At the ML-r2SCAN+rVV10 level, monoclinic Na₃AlTe₃ (C2/m, monoclinic) shows a T_D of 154 K.
At the ML-DFT (r2SCAN) level, orthorhombic CaY₂RhAu₂In₃ (Amm2, orthorhombic) shows a T_D of 223 K.
At the ML-DFT (r2SCAN) level, Ba3V2O7 (I-42m) shows a T_D of 402 K.
According to ML-r2SCAN+rVV10, La4Sb3P (Cmmm) has a T_D of 253 K.
At the ML-DFT (r2SCAN) level, tetragonal CaY₂Sn₂ (P4/mbm, tetragonal) shows a T_D of 297 K.
According to ML-r2SCAN+U, orthorhombic Ti₁₁IrO₂₄ (Pmmm, orthorhombic) has a T_D of 697 K.
At the ML-DFT (r2SCAN) level, CoPd6Ag (P4/mmm) shows a T_D of 292 K.
According to ML-DFT (r2SCAN), orthorhombic TaMoIr₂ (Pmm2, orthorhombic) has a T_D of 371 K.
According to ML-DFT (r2SCAN), W3IrO8 (Immm) has a T_D of 493 K.
At the ML-DFT (r2SCAN) level, orthorhombic Sr₂MgGa₃Si₄ (Cmmm, orthorhombic) shows a T_D of 297 K.
According to ML-DFT (r2SCAN), hexagonal Al₆FeGe₂SbC₂ (P6̄m2, hexagonal) has a T_D of 483 K.
According to ML-DFT (r2SCAN), Nb4VMo3 (Pmmm) has a T_D of 366 K.
At the ML-DFT (r2SCAN) level, Ac5Ir2C7 (Cmmm) shows a T_D of 255 K.
At the ML-DFT (r2SCAN) level, CaScMgZn (F-43m) shows a T_D of 346 K.
At the ML-DFT (r2SCAN) level, ZnIn2GeO6 (R3) shows a T_D of 464 K.
At the ML-DFT (r2SCAN) level, monoclinic CdFe₂P₂ (P2/m, monoclinic) shows a T_D of 334 K.
According to ML-DFT (r2SCAN), orthorhombic AgPt₂Si (Cmcm, orthorhombic) has a T_D of 251 K.
At the ML-DFT (r2SCAN) level, tetragonal La₂RuPt₃Mg₄ (P4̄m2, tetragonal) shows a T_D of 204 K.
At the ML-DFT (r2SCAN) level, Y2Ni3RhSi4 (P-4m2) shows a T_D of 489 K.
According to ML-r2SCAN+U, hexagonal Zr₃Mn₃CoO₁₂ (P6₃mc, hexagonal) has a T_D of 580 K.
According to ML-r2SCAN+rVV10, trigonal ordered BaSe₁.₅Te₀.₅ (P3̄m1, trigonal) has a T_D of 173 K.
At the ML-DFT (r2SCAN) level, tetragonal Mg₅Ba₄Al₄ (I4/m, tetragonal) shows a T_D of 223 K.
At the ML-DFT (r2SCAN) level, Co3Sn7 (Im-3m) shows a T_D of 290 K.
According to ML-r2SCAN+rVV10, YVTe2 (Fm-3m) has a T_D of 266 K.
According to ML-DFT (r2SCAN), orthorhombic YPdSb₂ (Cmcm, orthorhombic) has a T_D of 198 K.
According to ML-r2SCAN+U, orthorhombic Co₆OCl₁₁ (Amm2, orthorhombic) has a T_D of 244 K.
According to ML-DFT (r2SCAN), orthorhombic Tm₃Co₂Si₇ (Cmmm, orthorhombic) has a T_D of 425 K.
According to ML-DFT (r2SCAN), cubic AuSbP (P2₁3, cubic) has a T_D of 240 K.
At the ML-DFT (r2SCAN) level, FeNiAs6 (C2/m) shows a T_D of 452 K.
According to ML-DFT (r2SCAN), tetragonal YFe₂Mg₃ (P4/mmm, tetragonal) has a T_D of 338 K.
According to ML-DFT (r2SCAN), orthorhombic phosphorus oxynitride (I2₁2₁2₁, orthorhombic) has a T_D of 675 K.
At the ML-DFT (r2SCAN) level, orthorhombic Cu₈Si₈MoRu₇ (Cmm2, orthorhombic) shows a T_D of 489 K.